Ba4Sr2Zn3Mo3O18 [P2_1/c], (111) surface by ML-r2SCAN → azimuthally averaged tensile surface stress 0.13 N/m
Fe2Al [P6_3/mmc], (10-10) surface by ML-r2SCAN → azimuthally averaged tensile surface stress 2.19 N/m
NbAl2 [Fm-3m], (111) surface by ML-r2SCAN → azimuthally averaged tensile surface stress 2.69 N/m
YRh2Si2 [I4/mmm], (103) surface by ML-r2SCAN → azimuthally averaged tensile surface stress -0.02 N/m
MnTcBi4O9 [R-3], (10-14) surface by ML-r2SCAN+U → azimuthally averaged tensile surface stress 0.35 N/m
ordered Cd0.5Hg0.5Te [I-42d], (101) surface by ML-r2SCAN+rVV10 → azimuthally averaged tensile surface stress 0.28 N/m
SrFe2P2 [I4/mmm], (001) surface by ML-r2SCAN → azimuthally averaged tensile surface stress 0.28 N/m
YRuSi [P6_3/mmc], (10-13) surface by ML-r2SCAN → azimuthally averaged tensile surface stress 1.53 N/m
ScV3 [Pm-3m], (110) surface by ML-r2SCAN → azimuthally averaged tensile surface stress 1.04 N/m
Ga4GeS2Te [I-42m], (110) surface by ML-r2SCAN+rVV10 → azimuthally averaged tensile surface stress 0.59 N/m
lead monoselenide [P6_3/mmc], (11-20) surface by ML-r2SCAN+rVV10 → azimuthally averaged tensile surface stress 0.19 N/m
Sn3(AsO4)2 [P21/c], (10-2) surface by ML-r2SCAN → azimuthally averaged tensile surface stress 0.02 N/m